Approximate values from a learned model

Calculations on the a-SiO2/a-HfO2 heterostructure with a ternary oxide interlayer of 75 cation% Tm and 25 cation% Al with ML-DFT (r2SCAN) (remark: a learned potential made the glass; this method failed a lab check; the HfO2 is largely crystalline) yield a Vt shift of -0.184 V. With ML-r2SCAN+rVV10, we obtain for Zn–Sn–Hf–O glass (16.7 at.% Zn, 13.6 at.% Sn, 8.6 at.% Hf and 61.1 at.% O) (remark: a learned potential made the glass) an energy of formation from the elements of -2.18 eV/atom. With ML-r2SCAN+rVV10, we obtain for the ZrSiTe/ZrS2 monolayer junction a rigid work of separation of 0.26 J m⁻². Calculations on monoclinic SnK2Br6 with ML-r2SCAN+rVV10 (remark: without LO-TO splitting) yield a highest phonon wavenumber at q = 0 (without LO–TO splitting) of 218 cm^-1. Calculations on Cl_O in orthorhombic SnAl4O7 (Pmn21) (at the allowed chemical potentials that minimize its formation energy) with ML-r2SCAN with HSE06 band edges (remark: further charges may be stable) yield a defect formation energy at mid-gap of 1.17 eV. With ML-HSE06 with spin–orbit coupling, we obtain for the CdSSe (Se fraction 0.125)/Hg0.4375Zn0.125Mg0.4375S0.75Te0.25 interface grown on InAs(001) (remark: this method failed a lab check) a CBM of Hg0.4375Zn0.125Mg0.4375S0.75Te0.25 relative to CdS0.875Se0.125 of -0.03 eV. With ML-r2SCAN with HSE06 band edges, we obtain for V_O in tetragonal AcLiOTe (P4/nmm) (remark: further charges may be stable) a (0/-) level relative to the valence band maximum of 3.09 eV. With ML-DFT (r2SCAN), we obtain for CoRhIrPt (P4mm) a plasma frequency of 5.82 eV.